Machine-learning estimates for known or invented materials (not simulated directly).

Calculations on the GaP0.125As0.875–In0.125Ga0.875As0.4375P0.5625 heterointerface (substrate: GaAs(001)) with ML-HSE06 + spin-orbit coupling (remark: this method failed a lab check) yield a CBM of the second layer relative to the first layer of 0.1 eV.

Calculations on CdS0.6875Se0.3125/In0.5Ga0.5As0.125P0.875 on Zn0.5Cd0.5Se(001) with ML-HSE06 + spin-orbit coupling (remark: this method failed a lab check) yield a CBM of the second layer relative to the first layer of 0.4 eV.

With ML-HSE06 + spin-orbit coupling, we obtain for the GaP0.875As0.125–Mg0.6875Hg0.3125S heterointerface (substrate: GaAs(001)) (remark: this method failed a lab check) a CBM of the second layer relative to the first layer of -0.5 eV.

Calculations on the ZnTe0.9375Se0.0625–Mg0.625Cd0.375Se heterointerface (substrate: GaSb(001)) with ML-HSE06 + spin-orbit coupling (remark: this method failed a lab check) yield a CBM of the second layer relative to the first layer of -0.6 eV.

Calculations on the Cd0.8125Zn0.1875Te–Mg0.3125Hg0.6875Te heterointerface (substrate: MgSe0.125Te0.875(110)) with ML-HSE06 + spin-orbit coupling (remark: this method failed a lab check) yield a CBM of the second layer relative to the first layer of -0.6 eV.

With ML-HSE06 + spin-orbit coupling, we obtain for the CdSe–MgTe0.5625S0.4375 heterointerface (substrate: CdSe0.6875Te0.3125(001)) (remark: this method failed a lab check) a CBM of the second layer relative to the first layer of 1.5 eV.

With ML-HSE06 + spin-orbit coupling, we obtain for the In0.8125Al0.1875As0.5P0.5–GaAs heterointerface (substrate: Al0.6875Ga0.3125As(110)) (remark: this method failed a lab check) a CBM of the second layer relative to the first layer of 0.1 eV.

With ML-HSE06 + spin-orbit coupling, we obtain for the AlSb–Ga0.3125Al0.6875Sb heterointerface (substrate: InP(001)) (remark: this method failed a lab check) a CBM of the second layer relative to the first layer of 0.0 eV.

With ML-HSE06 + spin-orbit coupling, we obtain for the GaSb0.3125As0.6875–Hg0.1875Mg0.8125S0.4375Te0.5625 heterointerface (substrate: GaSb(001)) (remark: this method failed a lab check) a CBM of the second layer relative to the first layer of 0.7 eV.

With ML-HSE06 + spin-orbit coupling, we obtain for the Ga0.5In0.5As–Ga0.625In0.375P heterointerface (substrate: In0.6875Ga0.3125P(001)) (remark: this method failed a lab check) a CBM of the second layer relative to the first layer of 0.6 eV.

Calculations on GaAs/Zn0.4375Cd0.5625S on GaAs(001) with ML-HSE06 + spin-orbit coupling (remark: this method failed a lab check) yield a CBM of the second layer relative to the first layer of -0.3 eV.

Calculations on In0.0625Al0.8125Ga0.125N/In0.1875Al0.8125N on GaN(0001) with ML-HSE06 + spin-orbit coupling (remark: this method failed a lab check) yield a CBM of the second layer relative to the first layer of -0.5 eV.

With ML-HSE06 + spin-orbit coupling, we obtain for the Ga0.3125In0.6875As–In0.25Ga0.75As0.625Sb0.375 heterointerface (substrate: Hg0.1875Cd0.8125S(110)) (remark: this method failed a lab check) a CBM of the second layer relative to the first layer of 0.4 eV.

Calculations on the In0.1875Al0.125Ga0.6875As–Sn0.09375Ge0.90625 heterointerface (substrate: In0.1875Al0.8125P(110)) with ML-HSE06 + spin-orbit coupling (remark: this method failed a lab check) yield a CBM of the second layer relative to the first layer of -0.3 eV.

Calculations on the GaSb–AlSb0.5625As0.4375 heterointerface (substrate: InAs(110)) with ML-HSE06 + spin-orbit coupling (remark: this method failed a lab check) yield a CBM of the second layer relative to the first layer of 0.2 eV.

With ML-HSE06 + spin-orbit coupling, we obtain for the Sn0.09375Ge0.90625–In0.1875Al0.25Ga0.5625As0.9375Sb0.0625 heterointerface (substrate: Si(001)) (remark: this method failed a lab check) a CBM of the second layer relative to the first layer of 0.0 eV.

With ML-HSE06 + spin-orbit coupling, we obtain for the Al0.25Ga0.75As0.375P0.625–In0.75Ga0.25As0.3125P0.6875 heterointerface (substrate: InP(001)) (remark: this method failed a lab check) a CBM of the second layer relative to the first layer of -0.3 eV.

Calculations on the Zn0.3125Hg0.6875S–Ga0.375In0.625P heterointerface (substrate: InP(001)) with ML-HSE06 + spin-orbit coupling (remark: this method failed a lab check) yield a CBM of the second layer relative to the first layer of 0.8 eV.

Calculations on the Al0.875In0.125Sb–GaSb heterointerface (substrate: InAs(001)) with ML-HSE06 + spin-orbit coupling (remark: this method failed a lab check) yield a CBM of the second layer relative to the first layer of -0.4 eV.

Calculations on Si0.28125Ge0.71875/Si0.875Sn0.125 on Ge(001) with ML-HSE06 + spin-orbit coupling (remark: this method failed a lab check) yield a CBM of the second layer relative to the first layer of -0.4 eV.

Calculations on the CdSe0.375S0.625–In0.875Al0.125As0.25P0.75 heterointerface (substrate: InP(001)) with ML-HSE06 + spin-orbit coupling (remark: this method failed a lab check) yield a CBM of the second layer relative to the first layer of 0.3 eV.

Calculations on the Mg0.8125Cd0.1875Te–CdTe0.6875Se0.3125 heterointerface (substrate: CdTe(001)) with ML-HSE06 + spin-orbit coupling (remark: this method failed a lab check) yield a CBM of the second layer relative to the first layer of -1.1 eV.

Calculations on In0.125Al0.875P/In0.3125Al0.5Ga0.1875P on GaAs(001) with ML-HSE06 + spin-orbit coupling (remark: this method failed a lab check) yield a CBM of the second layer relative to the first layer of 0.2 eV.

With ML-HSE06 + spin-orbit coupling, we obtain for the ZnTe0.375S0.625–Al0.6875In0.3125As heterointerface (substrate: GaAs(001)) (remark: this method failed a lab check) a CBM of the second layer relative to the first layer of 0.0 eV.